Properties predicted by machine learning for known or invented materials (not first-principles results):

Task: estimate the ML-r2SCAN with HSE06 band edges result for the Mg_Ga defect in orthorhombic CaGa2S4 [Fddd] (remark: further charges may be stable).
Answer: acceptor ionization energy (0/-) 0.7 eV

Task: estimate the ML-r2SCAN+rVV10 result for two-layer NbMoS4 (remark: this method failed a lab check).
Answer: W_sep 0.38 J/m2

Task: estimate the ML-r2SCAN meta-GGA result for a (100) slab of monoclinic Cs2NpO6Sr2 [C2/m] (from the bulk band edges).
Answer: E_vac − E_VBM 2.5 eV

Task: estimate the ML-RPBE result for a (110) slab of pyrochlore Gd2O7Ti2.
Answer: E_ads of CO (RPBE) -0.4 eV

Task: estimate the ML-HSE06 hybrid DFT result for the N_Te defect in orthorhombic RuTe2 [Pnnm] (remark: further charges may be stable).
Answer: acceptor ionization energy (0/-) 0.6 eV

Task: estimate the ML-r2SCAN with HSE06's shift result for a-Te29.1Nb3.6O67.3 (remark: a learned potential made the glass; this method failed a lab check).
Answer: estimated Tauc gap 3.5 eV

Q: What does ML-DD-RSH-CAM give for the Si_Ga defect in orthorhombic ordered Ga0.2Al0.8P [Cmc2_1] (remark: further charges may be stable)?
A: The acceptor ionization energy (0/-) is 2.7 eV.

Q: What does ML-r2SCAN meta-GGA give for a (010) slab of orthorhombic HfIrNi [Imma]?
A: The surface energy is 2.5 J/m2.

Q: What does ML-r2SCAN meta-GGA give for monoclinic Mg6Sr5Y [P2/m]?
A: The plasma frequency is 3.3 eV.

Q: What does ML-HSE06 hybrid DFT give for the Mn_Sc defect in trigonal AgScSe2 [P-3m1] (remark: further charges may be stable)?
A: The (+/0) CTL above the VBM is 0.0 eV.

Q: What does ML-r2SCAN meta-GGA give for a-Y20Si14.1Mg7.5O43.8N14.6 (remark: a learned potential made the glass)?
A: The ΔE_form is -2.9 eV atom⁻¹.

Q: What does ML-r2SCAN meta-GGA give for cobalt-iron-boron-phosphorus metallic glass (45 at.% Co, 35 at.% Fe, 6 at.% B and 14 at.% P) (remark: a learned potential made the glass)?
A: The per-atom formation energy is -0.1 eV atom⁻¹.

Q: What does ML-r2SCAN+rVV10 give for trigonal CaMnO7Sb [P-3]?
A: The B_0 is 55 GPa.

Task: estimate the ML-r2SCAN meta-GGA result for Ta/ZnS (001).
Answer: interface energy per unit area 0.1 J/m2

Task: estimate the ML-HSE06 hybrid DFT result for triclinic C12H10Cl2N2O2 [P-1].
Answer: high-frequency dielectric constant 3.0

Task: estimate the ML-r2SCAN+rVV10 result for a-Ti40.1O19.2N40.7 (remark: a learned potential made the glass).
Answer: material density 4.3 g/cm^3

Task: estimate the ML-r2SCAN+rVV10 result for a-Ti28.52Nb3.28Si0.98O67.21 (remark: a learned potential made the glass).
Answer: modulus of elasticity in tension 116 GPa

Q: What does ML-HSE06 hybrid DFT give for BaTeO3 [P21/c]?
A: The estimated electronic band gap is 4.9 eV.

Q: What does ML-r2SCAN+U give for CsFeTi3O8 [Pm]?
A: The estimated electronic band gap is 2.8 eV.

Task: estimate the ML-r2SCAN meta-GGA result for Si0.57Zr0.43O2 glass (remark: a learned potential made the glass).
Answer: static dielectric constant ε_0 9

Q: What does ML-r2SCAN meta-GGA give for trigonal F6InLiSn [P312]?
A: The electron effective mass is 0.8 m0.

Task: estimate the ML-HSE06 hybrid DFT result for orthorhombic AlBiK4La2O8 [Cmm2].
Answer: estimated electronic band gap 3.8 eV

Q: What does ML-DD-RSH-CAM give for the Mg_Ga defect in trigonal BGaGeO5 [P3_1] (remark: further charges may be stable)?
A: The acceptor ionization energy (0/-) is 2.8 eV.

Q: What does ML-r2SCAN+rVV10 give for 1L α-In2Se3 (tetrahedral In down) in contact with Mo (110)?
A: The unrelaxed W_sep is 5.2 J/m2.

Task: estimate the ML-r2SCAN+rVV10 result for V (110)/ZrO2-terminated BaZrO3 (001) (remark: this method failed a lab check).
Answer: ideal work of separation 2.0 J/m2

Q: What does ML-r2SCAN meta-GGA give for the neutral V_Sn defect in orthorhombic AuGeSn [Imm2] (Sn-rich)?
A: The formation energy E_f is 0.8 eV.

Q: What does ML-r2SCAN meta-GGA give for amorphous SiO2/HfO2 with a mixed-oxide dipole layer (75% Y, 25% Be) (remark: a learned potential made the glass; this method failed a lab check; the HfO2 is largely crystalline)?
A: The Vth change is -0.30 V.

Task: estimate the ML-r2SCAN+rVV10 result for Th2ZrZn3O9 [C2/m] (remark: without LO-TO splitting).
Answer: ω_max(Γ) 715 cm-1

Q: What does ML-r2SCAN meta-GGA give for a (111) slab of B2 CdPr?
A: The surface energy is 1.0 J/m2.

Q: What does ML-r2SCAN meta-GGA give for the CdOs/amorphous Al2O3 interface (remark: a learned potential made the glass; this method failed a lab check)?
A: The effective workfunction Φ_eff is 3.9 eV.

Q: What does ML-r2SCAN meta-GGA give for a (100) slab of cubic AsRuS [P2_13] (from the bulk band edges)?
A: The E_vac − E_VBM is 5.3 eV.

Task: estimate the ML-r2SCAN meta-GGA result for Sr2Rh3Sb [R-3m].
Answer: plasma frequency 3.7 eV